Estimates for ideal, clean interfaces

tetragonal AgAlTe2 (101)/rhombohedral InF3 (01-12); ML-predicted r²SCAN+rVV10; work of separation: 1.06 J/m²
tetragonal HfH2 (101)/tetragonal Gd2BiO2 (001); ML-predicted r²SCAN+rVV10; work of separation: 1.7 J/m²
I4/mmm ZrH2(101) on Fm-3m Ag(110); ML-predicted r²SCAN+rVV10; work of separation: 1.97 J/m²
tetragonal NbIr (100)/cubic LuS (100); ML-predicted r²SCAN+rVV10; work of separation: 3.14 J/m²
hexagonal Ti2AlN (10-10)/rhombohedral MgCN2 (01-12); ML-predicted r²SCAN+rVV10 (remark: this method failed a lab check: work of separation); work of separation: 0.58 J/m²
I4/mmm TiAl3(001) on C2/m TaAs2(20-1); ML-predicted r²SCAN+rVV10; work of separation: 2.87 J/m²
Pnma BaCu2Se2(001) on R-3m RbDyO2(10-14); ML-predicted r²SCAN+rVV10; work of separation: 0.89 J/m²
P213 PdGa(110) on P4/mcc NbTe4(100); ML-predicted r²SCAN+rVV10; work of separation: 1.2 J/m²